| compound | theory | remark | EWF [eV] |
|---|---|---|---|
| a-SiO2 with a crystalline MoC metal gate | ML-DFT-r2SCAN | a learned potential made the glass; this method failed a lab check | 4.2 |
| Ca3Ir on amorphous HfSiO4 with 4.5 O/nm² between them | ML-DFT-r2SCAN | a learned potential made the glass; this method failed a lab check | 3.7 |